Estimates for ideal, clean interfaces

With ML-r2SCAN+rVV10, we obtain for I4/mcm W5Si3(100) on R-3m B(01-12) (remark: this method failed a lab check: work of separation) a work of separation W_sep of 3.34 J/m^2.

Calculations on TiRe(110) (Pm-3m) on a Pd(110) (Fm-3m) substrate with ML-r2SCAN+rVV10 yield a work of separation W_sep of 5.05 J/m^2.

With ML-r2SCAN+rVV10, we obtain for the interface between Sb(0001) and MoO3(100) (remark: this method failed a lab check: a work of adhesion's change between two substrates) a work of separation W_sep of 0.42 J/m^2.

Calculations on Ca3VN3(010) (Cmcm) on a Fe2O3(0001) (R-3c) substrate with ML-r2SCAN+rVV10 yield a work of separation W_sep of 2.79 J/m^2.

Calculations on BaSi2O5(100) (Pnma) on a LiO(10-10) (P63/mmc) substrate with ML-r2SCAN+rVV10 yield a work of separation W_sep of 0.78 J/m^2.

Calculations on In(001) (I4/mmm) on a FeP2(010) (Pnnm) substrate with ML-r2SCAN+rVV10 (remark: this method failed a lab check: work of separation) yield a work of separation W_sep of 1.51 J/m^2.

Calculations on the interface between Tl(0001) and Ti-ended Ti2SC(0001) with ML-r2SCAN+rVV10 (remark: this method has passed no lab check, and failed one on pairs that react) yield a work of separation W_sep of 2.3 J/m^2.

With ML-r2SCAN+rVV10, we obtain for Fm-3m Ag(100) on Fd-3m LaNi2(110) a work of separation W_sep of 2.32 J/m^2.